Formula; Method; Remark; Separation work [J m⁻²]
film of PbCl2 (100) on BiPO4 (0001); ML-r2SCAN+rVV10; this method failed a lab check; 0.62